Output of a DFT surrogate (not simulated directly):

SrScRu₁₂ [P4/mmm] | ML-r²SCAN | plasma frequency: 4.35 eV
Ia-3 scandium oxide (100)/Fd-3m germanium (110), lattice match 2 | ML-r²SCAN+rVV10 (remark: this method failed a lab check) | work of separation: 1.27 J/m²
K₂Na₂ThSe₄ [C2/m] | ML-r²SCAN | electronic permittivity by r2SCAN: 4.23
amorphous Co₈₆Nb₈Y₆ alloy | ML-r²SCAN (remark: a learned potential made the glass) | formation energy: 0.07 eV/atom
β-Al0.75Ga1.25O3/β-AlGaO3 on β-Ga2O3(010) | an ML model of a dielectric-dependent hybrid + SOC (remark: this method failed a lab check) | electron barrier from the first layer into the second: 0.31 eV
K₂TlCuF₆ [R-3] | ML-r²SCAN+U | hole mass: 1.20 m_e
Fm-3m AgCl(110) on P63/mmc WN2(0001) | ML-r²SCAN+rVV10 with HSE06 band edges | valence offset (film less substrate): -0.25 eV
Cs₂K₅Mo₃O₁₃ [P2/c] | ML-r²SCAN+U | hole mass: 20.0 m_e
Ir [Fm-3m], isolated W solute atom | ML-r²SCAN | heat of solution from its element: -1.21 eV
As in the Al matrix (T = 700 K) | ML-r²SCAN | free energy of segregation to grain boundaries: -0.47 eV
aluminum nitride (0001) with a VNi₂Ga overlayer | ML-r²SCAN with HSE06 band edges (remark: this method failed a lab check) | electron barrier: 2.40 eV
K₂Cr₂CuNO₄ [P2₁] | ML-HSE06 | predicted band gap: 2.05 eV
amorphous Fe₆₆Ni₂₅B₉ alloy | ML-r²SCAN (remark: a learned potential made the glass) | formation energy: 0.06 eV/atom
NH₄In₄ICl₄ [P-3m1] | ML-r²SCAN | electronic permittivity by r2SCAN: 4.79
Y5CuIn4 [P4/mmm], (210) surface | ML-r²SCAN | work function: 3.46 eV
InCr₂Al [F-43m] | ML-r²SCAN | shear modulus: 40.2 GPa
Al₀.₈₁₂₅Ga₀.₁₈₇₅P/GaAs₀.₀₆₂₅P₀.₉₃₇₅ interface on a (110) GaAs substrate | ML-HSE06 + SOC (remark: this method failed a lab check) | hole barrier from the first layer into the second: -0.51 eV
BeZnPo₂ [I-42d], interstitial hydrogen | an ML model of the study of a defect (r²SCAN, against HSE06's band edges) (remark: further charges may be stable) | defect's formation energy in mid-gap, under the growth that favours it: 1.47 eV
sodium fluoride (110) covered by titanium aluminide (101) | ML-r²SCAN+rVV10 with HSE06 band edges | electron barrier: 1.87 eV
titanium carbide (100)/monolayer WSi₂N₄ | ML-r²SCAN+rVV10 with HSE06 band edges (remark: this method failed a lab check) | electron barrier: 1.39 eV
monolayer WSSe (S side down) on ZrSiTe | ML-r²SCAN+rVV10 with HSE06 band edges (remark: this method failed a lab check) | electron barrier: 0.94 eV
Tl₈MoP₁₄S₄(001) surface [C2] | ML-r²SCAN+rVV10 | surface energy: 0.25 J/m²
Lu₂Sc₂Te₃Se₂O₂ [P-1] | ML-r²SCANh | predicted band gap: 0.85 eV
Hg₀.₁₂₅Mg₀.₈₇₅S/gallium arsenide interface on a (001) InP substrate | ML-HSE06 + SOC (remark: this method failed a lab check) | electron barrier from the first layer into the second: -0.39 eV